# Output of a DFT surrogate for known or invented materials (not calculations)

Within ML-DFT-HSE06, CaWON₂ (P1) is found to have a predicted bandgap energy of 1.6 eV.
Within ML-DFT-r2SCAN, glassy 71.2HfO₂–13Al₂O₃–15.8GeO₂ (mol%) (remark: a learned potential made the glass) is found to have a dielectric constant κ (static) of 15.
the Mg₀.₃₇₅Cd₀.₀₆₂₅Zn₀.₅₆₂₅O/GaN heterojunction on a (0001) GaN substrate was studied in ML-HSE06+SOC (remark: this method failed a lab check), where its conduction band lineup (GaN measured from Mg₀.₃₇₅Cd₀.₀₆₂₅Zn₀.₅₆₂₅O) equals 0.0 eV.
TiC(100)/1L WSi₂N₄ was studied in ML-r2SCAN+rVV10 with HSE06 band edges (remark: this method failed a lab check), where its φBn equals 1.4 eV.